According to ML-r²SCAN and r²SCAN+rVV10, CeSb₃Te₃Se₃ (space group Pccm) has an electronic part of the relative permittivity (εel) of 16.3.
According to ML-HSE06, BeInBS₄ (space group I-4) has an electronic part of the relative permittivity (εel) of 5.44.
At the ML-r²SCAN and r²SCAN+rVV10 level, Ag₂InGaS₄ (space group I-4) shows an electronic part of the relative permittivity (εel) of 6.40.
At the ML-r2SCAN level, RbSeO₃F (space group Pnma) shows an electronic dielectric permittivity εel (r2SCAN meta-GGA) of 2.25.
According to ML-HSE06, Np₂GeSnS₄ (space group Pmn2₁) has an electronic part of the relative permittivity (εel) of 10.9.
At the ML-HSE06 level, Ca₉ZrSnO₁₂ (space group Fddd) shows an electronic part of the relative permittivity (εel) of 3.83.
At the ML-HSE06, on the structure from r²SCAN+U level, Na₂FeAlPb₄O₁₂ (space group C2) shows an electronic part of the relative permittivity (εel) of 4.53.
At the ML-r²SCAN and HSE06 level, LuRuO4 (space group P21/c) shows an electronic part of the relative permittivity (εel) of 7.36.
At the ML-HSE06 level, Cd2Ge2Sb3P (space group C2) shows an electronic part of the relative permittivity (εel) of 14.7.
According to ML-r2SCAN, CdTi(PO4)2 (space group C2/m) has an electronic part of the relative permittivity (εel) of 3.58.
According to ML-HSE06, lutetium arsenate (space group I4₁/a) has an electronic part of the relative permittivity (εel) of 3.59.
According to ML-r2SCAN, SrB₄N₅H (space group P2₁/c) has an electronic dielectric permittivity εel (r2SCAN meta-GGA) of 3.70.
At the ML-r2SCAN level, K₂MgTe₂ (space group R-3m) shows an electronic dielectric permittivity εel (r2SCAN meta-GGA) of 4.33.
At the ML-HSE06 level, RbCd(SO3)F (space group P-6c2) shows an electronic part of the relative permittivity (εel) of 2.47.
According to ML-r²SCAN+U and HSE06, Li₂SeF₆ (space group P2₁/c) has an electronic part of the relative permittivity (εel) of 2.27.
According to ML-r2SCAN, NbO(VO4) (space group Cc) has an electronic part of the relative permittivity (εel) of 4.97.
At the ML-HSE06 level, Bi2CuO4 (space group I4/mmm) shows an electronic part of the relative permittivity (εel) of 6.67.
According to ML-HSE06, Ge2ON2 (space group C2/c) has an electronic part of the relative permittivity (εel) of 3.68.
According to ML-HSE06, Li₄Sm₄Te₇Se (space group R-3m) has an electronic part of the relative permittivity (εel) of 7.10.
At the ML-r2SCAN level, CsWO₃F (space group Cm) shows an electronic part of the relative permittivity (εel) of 3.16.
According to ML-HSE06, on the structure from r²SCAN, Na₂Ca₃Si₃O₁₀ (space group C2/c) has an electronic contribution to the relative permittivity at the HSE06 level of 2.62.
At the ML-r2SCAN level, Dy₆Mg₁₄Al₁₁GaO₄₀ (space group P3) shows an electronic dielectric permittivity εel (r2SCAN meta-GGA) of 3.58.
At the ML-r2SCAN level, YScGaSbO₇ (space group Ima2) shows an electronic part of the relative permittivity (εel) of 4.03.
At the ML-r²SCAN+U and HSE06 level, Ba₄Mn₃HfO₁₂ (space group R-3m) shows an electronic part of the relative permittivity (εel) of 4.91.